Estimates, from a fitted model

Nominal ML-estimated shear modulus of tetragonal Si0.98Ge0.02O2 (P4_12_12): 46.8 GPa